Neural-network predictions for possibly hypothetical materials (not calculations)

We ran ML-DFT (r2SCAN) on CaGe16HF33 in No. 1 (temperature: 300) and found that its Tr(κL)/3 of the isotopically pure material at 300 K (BTE, r2SCAN functional) is 0.56 W m-1 K-1.